Machine-learning estimates for materials that may not exist (not calculations)

We ran ML-r2SCAN+U on Co3BiP2RhO14 (P-1) and found that its incompressibility is 107 GPa.

When ordered TaSe1.5S0.5 (P-1) is calculated with ML-r2SCAN+rVV10, the incompressibility is 44.4 GPa.

When Fe5CoSi2 (Amm2) is calculated with ML-r2SCAN meta-GGA, the incompressibility is 186 GPa.

We ran ML-r2SCAN meta-GGA on Y2ScHfRe4Os4 (P3m1) and found that its incompressibility is 236 GPa.

We ran ML-r2SCAN meta-GGA on Rb2MoO4 (C2/c) and found that its incompressibility is 25.9 GPa.

When Ag3InFe8 (P1) is calculated with ML-r2SCAN meta-GGA, the incompressibility is 124 GPa.

We ran ML-r2SCAN meta-GGA on Ba4AlSbO8 (Cmmm) and found that its incompressibility is 104 GPa.

When SrSnTi2F (P4/nmm) is calculated with ML-r2SCAN meta-GGA, the incompressibility is 71 GPa.

We ran ML-r2SCAN meta-GGA on LaMn2Cr2Co3Ni2B4 (Cmmm) and found that its incompressibility is 167 GPa.

We ran ML-r2SCAN meta-GGA on TiMnAu (P4/nmm) and found that its incompressibility is 117 GPa.

We ran ML-r2SCAN+rVV10 on SbBrOF8 (P1) and found that its incompressibility is 16.0 GPa.

We ran ML-r2SCAN+rVV10 on LaZnInSe3 (Cmcm) and found that its incompressibility is 30.6 GPa.